Surrogate-model predictions for possibly hypothetical materials.

We ran ML-r2SCAN on the (114) face of tetragonal GeMoO4 (I41md, No. 109) and found that its r2SCAN-calculated nitrogen adsorption energy ΔE_N is 0.46 eV.
When the (111) face of tetragonal BaMg6Ga4 (P-4n2, No. 118) is calculated with ML-RPBE, the oxygen adsorption energy calculated with the RPBE functional is -1.66 eV.
We ran an ML model of the study of adsorption in HSE06+D4 (starting from r²SCAN+rVV10's structures) on the (0001) face of rhombohedral GaSnS (R-3m, No. 166) and found that its ΔE_S* (HSE06+D4) is 0.85 eV.
We ran ML-RPBE on the (110) face of triclinic US2O9 (P-1, No. 2) and found that its hydrogen adsorption energy calculated with the RPBE functional is -0.01 eV.
We ran ML-RPBE on the (10-11) face of hexagonal Th2Mg (P63/mmc, No. 194) and found that its nitrogen adsorption energy calculated with the RPBE functional is -2.48 eV.
When the (10-10) face of hexagonal La3AsSb2 (P-62m, No. 189) is calculated with an ML model of the study of adsorption in HSE06+D4 (starting from r²SCAN+rVV10's structures), the ΔE_S* (HSE06+D4) is -2.03 eV.
When the (110) face of L21 Fe2MnSi is calculated with ML-r2SCAN, the r2SCAN-calculated oxygen adsorption energy ΔE_O is -1.22 eV.
When the (105) face of tetragonal SrLa4Te2Se (I4/mmm, No. 139) is calculated with ML-RPBE, the RPBE E_ad(OOH) is 1.67 eV.